Surrogate-model predictions

1. P63/mmc Ru(0001) on Pm-3m NiAl(110): ML-estimated r2SCAN+rVV10 work of interfacial separation 4.59 J m-2
2. C2/m Ni3Sn4(100) on Pnma IrSi(101): ML-estimated r2SCAN+rVV10 work of interfacial separation 2.88 J m-2
3. LaS(100) deposited on NbRh3(100): ML-estimated r2SCAN+rVV10 work of interfacial separation 2.7 J m-2
4. I4/mmm WSi2(001) on Fd-3m TiW(100) [bcc (100)]: ML-estimated r2SCAN+rVV10 work of interfacial separation 5.38 J m-2
5. Co2B(101) deposited on SrY2O4(001): ML-estimated r2SCAN+rVV10 (remark: this method failed a lab check: work of separation) work of interfacial separation 1.49 J m-2
6. CaTe(100) deposited on trigonal GeO2(10-11): ML-estimated r2SCAN+rVV10 work of interfacial separation 0.83 J m-2
7. Ti8C5(01-15) deposited on Nb6C5(11-1): ML-estimated r2SCAN+rVV10 work of interfacial separation 4.4 J m-2
8. TmMg(100) deposited on Cs2PbCl6(100): ML-estimated r2SCAN+rVV10 (remark: this method failed a lab check: work of separation) work of interfacial separation 1.61 J m-2
9. Pnma PtGe(011) on Immm K2PtS2(011): ML-estimated r2SCAN+rVV10 (remark: this method failed a lab check: work of separation) work of interfacial separation 0.85 J m-2
10. I4/m Zr5Te4(100) on Fm-3m LiBr(110): ML-estimated r2SCAN+rVV10 (remark: this method failed a lab check: work of separation) work of interfacial separation 0.6 J m-2
11. ZrRh3(100) deposited on La2O2S(01-11): ML-estimated r2SCAN+rVV10 (remark: this method failed a lab check: work of separation) work of interfacial separation 1.73 J m-2
12. CuGaSe2(110) deposited on LiZnP(110): ML-estimated r2SCAN+rVV10 work of interfacial separation 1.33 J m-2
13. body-centered cubic W(110) deposited on BaWO4(101): ML-estimated r2SCAN+rVV10 (remark: this method failed a lab check: work of separation) work of interfacial separation 0.66 J m-2
14. Hf5Te4(110) deposited on InSb(110): ML-estimated r2SCAN+rVV10 (remark: this method failed a lab check: work of separation) work of interfacial separation 0.57 J m-2
15. Ta5B6(010) deposited on MgS(100): ML-estimated r2SCAN+rVV10 (remark: this method failed a lab check: work of separation) work of interfacial separation 0.66 J m-2
16. GdGaO3(110) deposited on MgPdF6(01-12): ML-estimated r2SCAN+rVV10 work of interfacial separation 2.28 J m-2